Provenance: each value below was estimated by a machine-learned model emulating the named method, and none was calculated or measured. Some random noise has been added.

Estimated relaxed separation work for Au(111) deposited over 2/3 ML of C on CuAl2-structured Ta<sub>2</sub>Si(112) (remark: not checked against measurements) (ML-r2SCAN meta-GGA): about 1.3 J/m2.
What does ML-r2SCAN meta-GGA give for the work of separation (relaxed, with the impurity staying on whichever surface gives the lower energy) of a film of Pd(001) on M′-fergusonite-structured YTaO<sub>4</sub>(010) with S at a dose of 8.4e14 cm^-2 at the interface (remark: not checked against measurements)? 0.06 J/m2.
For reference, the ML-HSE06 hybrid DFT binding energy (positive if they attract) (between neutral defects) for substitutional Br adjacent to Hf in an interstitial position in diamond-cubic Ge (#227) is 2.54 eV.
The relaxed work of separation obtained with ML-r2SCAN+rVV10 for a film of Ru(0001) on andalusite-structured Al<sub>2</sub>SiO<sub>5</sub>(001) with 7.4e14 S atoms per square centimetre at the interface (remark: this method failed a lab check: a work of adhesion's change between two substrates) is about 0.3 J/m2.
In ML-HSE06 hybrid DFT, the binding energy (positive if they attract) (between neutral defects) associated with the C_{i}-Ga_{Ge} associate in zinc blende Si0.5Ge0.5 (compositionally ordered alloy) is 1.11 eV.
For a defect pair of a Cd substitutional on Ge and a Cr substitutional on Ge in zinc-blende SiGe (chemically ordered alloy), ML-HSE06 hybrid DFT gives the pair binding energy (neutral pair from neutral constituents, isolated defects minus complex) as 0.6 eV.
For In on the Mo sublattice and one C atom in place of a host Mo atom on neighbouring sites in monolayer MoS<sub>2</sub>, the neutral-pair binding energy (positive when the pair is more stable than its separate neutral parts) at the ML-HSE06 hybrid DFT level of theory is 1.49 eV.
